Machine-learning estimates, not calculations

With ML-predicted r2SCAN+rVV10, we obtain for the Ta (110)–Ta2Si (101) (CuAl2 structure) interface (remark: this method has passed no lab check, and failed one on pairs that react) a work of separation W_sep of 4.4 J m⁻². Calculations on CsAu (110) (Pm-3m) covered by CrB4 (001) (Pnnm) with ML-predicted r2SCAN+rVV10 (remark: this method failed a lab check: work of separation) yield a work of separation W_sep of 1.2 J m⁻². Calculations on I4/mmm MoSi2(101) on Cmcm LaRh(010) with ML-predicted r2SCAN+rVV10 yield a work of separation W_sep of 2.8 J m⁻². With ML-predicted r2SCAN+rVV10, we obtain for Pt(001) on Ti-ended Ti5Si3(0001) (Mn5Si3 structure) (remark: this method has passed no lab check, and failed one on pairs that react) a work of separation W_sep of 5.9 J m⁻². With ML-predicted r2SCAN+rVV10, we obtain for PtSn2 (110) (Fm-3m) covered by CoSi (110) (P213) a work of separation W_sep of 2.3 J m⁻². With ML-predicted r2SCAN+rVV10, we obtain for YB6 (110) (Pm-3m) covered by LiPd (0001) (P-6m2) a work of separation W_sep of 2.6 J m⁻². Calculations on the CuZn (110)–NbC (110) (rock salt structure) interface with ML-predicted r2SCAN+rVV10 (remark: this method has passed no lab check, and failed one on pairs that react) yield a work of separation W_sep of 3 J m⁻². Calculations on Nb5Se4 (100) (I4/m) covered by Pt2Te3 (0001) (R-3m) with ML-predicted r2SCAN+rVV10 yield a work of separation W_sep of 0.2 J m⁻². Calculations on CsBr (110) (Pm-3m) covered by LuRh2 (110) (Fd-3m) with ML-predicted r2SCAN+rVV10 (remark: this method failed a lab check: work of separation) yield a work of separation W_sep of 0.8 J m⁻². With ML-predicted r2SCAN+rVV10, we obtain for AuZn (111) (Pm-3m) covered by W (111) (Im-3m) a work of separation W_sep of 4.2 J m⁻². Calculations on InOF (101) (Fddd) covered by SnSe (010) (Cmcm) with ML-predicted r2SCAN+rVV10 yield a work of separation W_sep of 0.5 J m⁻². With ML-predicted r2SCAN+rVV10, we obtain for the Al (001)–CoSi2 (111) (fluorite structure) interface (remark: this method has passed no lab check, and failed one on pairs that react) a work of separation W_sep of 2.4 J m⁻². Calculations on BaNiF6 (11-20) (R-3m) covered by WSi2 (101) (I4/mmm) with ML-predicted r2SCAN+rVV10 (remark: this method failed a lab check: work of separation) yield a work of separation W_sep of 2.6 J m⁻². Calculations on Sr2B2O5 (001) (P21/c) covered by Pr2O2S (01-11) (P-3m1) with ML-predicted r2SCAN+rVV10 yield a work of separation W_sep of 0.9 J m⁻². Calculations on AuZn (111) (Pm-3m) covered by Nb3Te (111) (Pm-3n) with ML-predicted r2SCAN+rVV10 yield a work of separation W_sep of 3.6 J m⁻². Calculations on NiS (10-11) (R3m) covered by Pt (100) (Fm-3m) with ML-predicted r2SCAN+rVV10 yield a work of separation W_sep of 2.7 J m⁻². Calculations on Pm-3m YbIn(111) on I4/mmm In(101) with ML-predicted r2SCAN+rVV10 yield a work of separation W_sep of 1.7 J m⁻². Calculations on C2/m SrBi2O4(100) on P-4m2 CdZnTe2(001) [zincblende (100)] with ML-predicted r2SCAN+rVV10 yield a work of separation W_sep of 0.4 J m⁻². With ML-predicted r2SCAN+rVV10, we obtain for P63/mmc Ti2AlC(0001) on Fm-3m Co2MnGa(100) a work of separation W_sep of 5 J m⁻². Calculations on Ba3P2O8 (0001) (R-3m) covered by As (0001) (R-3m) with ML-predicted r2SCAN+rVV10 (remark: this method failed a lab check: work of separation) yield a work of separation W_sep of 0.3 J m⁻². With ML-predicted r2SCAN+rVV10, we obtain for Fm-3m InTe(111) on F-43m BeSe(110) (remark: this method failed a lab check: work of separation) a work of separation W_sep of 0.4 J m⁻². With ML-predicted r2SCAN+rVV10, we obtain for P-3m1 Hf2N2S(01-11) on R-3m NaHoS2(10-14) a work of separation W_sep of 0.6 J m⁻². Calculations on Ni3Sn4 (100) (C2/m) covered by Cr3C (011) (Pnma) with ML-predicted r2SCAN+rVV10 yield a work of separation W_sep of 4 J m⁻². Calculations on Fe2O3 (10-11) (R-3c) covered by YZn (110) (Pm-3m) with ML-predicted r2SCAN+rVV10 (remark: this method failed a lab check: work of separation) yield a work of separation W_sep of 3.4 J m⁻². Calculations on the Al (111)–Si-terminated CoSi (111) (FeSi structure) interface with ML-predicted r2SCAN+rVV10 (remark: this method has passed no lab check, and failed one on pairs that react) yield a work of separation W_sep of 3.1 J m⁻². Calculations on TbN (100) (Fm-3m) covered by SrZn2P2 (0001) (P-3m1) with ML-predicted r2SCAN+rVV10 yield a work of separation W_sep of 1.1 J m⁻². With ML-predicted r2SCAN+rVV10, we obtain for Ba3P2O8 (0001) (R-3m) covered by DyH2 (111) (Fm-3m) (remark: this method failed a lab check: work of separation) a work of separation W_sep of 0.3 J m⁻². With ML-predicted r2SCAN+rVV10, we obtain for Fddd TiSi2(001) on Cmcm YSi(001) a work of separation W_sep of 2.1 J m⁻². Calculations on PbCl2 (100) (Pnma) covered by CoSi2 (111) (Fm-3m) with ML-predicted r2SCAN+rVV10 (remark: this method failed a lab check: work of separation) yield a work of separation W_sep of 0.5 J m⁻². Calculations on Ac (111) (Fm-3m) covered by Pd2B (110) (Pnnm) with ML-predicted r2SCAN+rVV10 yield a work of separation W_sep of 2.9 J m⁻². With ML-predicted r2SCAN+rVV10, we obtain for ThNiSn (110) (F-43m) covered by Co2FeAl (110) (Fm-3m) (remark: this method failed a lab check: work of separation) a work of separation W_sep of 3 J m⁻². With ML-predicted r2SCAN+rVV10, we obtain for the Zr (0001)–NaCl (001) (rock salt structure) interface (remark: this method failed a lab check: a work of adhesion's change between two substrates) a work of separation W_sep of 0.6 J m⁻².